Machine-learning estimates, not calculations

At the estimated hybrid DFT (HSE06) level, C on O's site next to interstitial H in rutile GeO2 (P42/mnm) shows a binding energy (isolated defects minus complex) for (C_O-H_i)^{7+} from C_O^{6+} + H_i^{1+} of -1.59 eV.
According to ML-predicted hybrid DFT (HSE06), the Br–Ta complex (BrO–TaHf) in monoclinic HfO2 has a binding energy (isolated defects minus complex) for n-type limit, EF = Ec of 0.68 eV.
At the ML-predicted hybrid DFT (HSE06) level, the In–Pd complex (InSi–PdC) in 4H-SiC (P6_3mc, no. 186) (remark: shallow levels aren't counted) shows a trap level Et − Ev (3+/2+) of 0.17 eV.
According to surrogate hybrid DFT (HSE06), Cl on Ge's site next to In on Ge's site in diamond-cubic Ge (Fd-3m) has a binding energy (isolated defects minus complex) for (Cl_Ge-In_Ge)^{1+} from Cl_Ge^{2+} + In_Ge^{1-} of 1.46 eV.
At the ML-estimated hybrid DFT (HSE06) level, the Lu–Mg complex (LuAl–MgAl) in theta-Al2O3 shows a binding energy (isolated defects minus complex) for neutral pair from neutral constituents of 0.36 eV.
At the surrogate hybrid DFT (HSE06) level, the Ag–Au complex (AgSi–AuSi) in Si-I shows a binding energy (isolated defects minus complex) for (Ag_Si-Au_Si)^{1+} from Ag_Si^{0} + Au_Si^{1+} of 1.63 eV.
At the surrogate hybrid DFT (HSE06) level, the Ga–Mn complex (Ga_i–Mn_i) in hexagonal GaN (remark: shallow levels aren't counted) shows a trap depth Ec − Et (3+/2+) of 1.54 eV.
At the ML-hybrid DFT (HSE06) level, the Ta–vacancy complex (TaAl–VAl) in wurtzite AlN (P6_3mc, no. 186) shows a binding energy (isolated defects minus complex) for (Ta_Al-V_Al)^{1+} from Ta_Al^{2+} + V_Al^{1-} of 2.03 eV.
According to surrogate hybrid DFT (HSE06), the B–N complex (BGa–NO) in beta-Ga2O3 (C2/m, no. 12) has a binding energy (isolated defects minus complex) for Fermi level at the host's own trapped hole's level of 1.88 eV.
At the surrogate hybrid DFT (HSE06) level, the N–Zn complex (NO–ZnLa) in rhombohedral perovskite LaAlO3 shows a binding energy (isolated defects minus complex) for (N_O-Zn_La)^{5+} from N_O^{4+} + Zn_La^{1+} of 1.49 eV.
According to surrogate hybrid DFT (HSE06), interstitial vanadium diffusion in tetragonal ZrO2 (net charge +5) has a migration barrier of 2.17 eV.
According to estimated hybrid DFT (HSE06), the Lu–vacancy complex (LuSi–VSi) in orthorhombic Si2N2O (Cmc2_1, no. 36) has a binding energy (isolated defects minus complex) for neutral pair from neutral constituents of 2.84 eV.
At the ML-hybrid DFT (HSE06) level, the C–Cl complex (CSn–ClO) in romarchite (SnO) shows a binding energy (isolated defects minus complex) for (C_Sn-Cl_O)^{1+} from C_Sn^{0} + Cl_O^{1+} of 0.79 eV.
According to ML-predicted hybrid DFT (HSE06), substitutional Al on the Si site complexed with an interstitial vanadium atom in alpha-quartz SiO2 (remark: shallow levels aren't counted) has a trap depth Ec − Et (1+/0) of 3.28 eV.
According to estimated hybrid DFT (HSE06), As on Ga's site next to Re on Ga's site in zinc-blende GaAs (F-43m) has a binding energy (isolated defects minus complex) for (As_Ga-Re_Ga)^{2+} from As_Ga^{1+} + Re_Ga^{1+} of 0.12 eV.
According to ML-estimated hybrid DFT (HSE06), the Ga–Mo complex (GaZn–MoZn) in wurtzite ZnO has a binding energy (isolated defects minus complex) for (Ga_Zn-Mo_Zn)^{3+} from Ga_Zn^{1+} + Mo_Zn^{2+} of -0.91 eV.